Machine-learning estimates, not calculations

compound  space group  case  theory  activation energy for migration [eV]
ZrO2  P21/c  diffusing C interstitials in the +2 charge state, monoclinic  estimated r2SCAN  1.27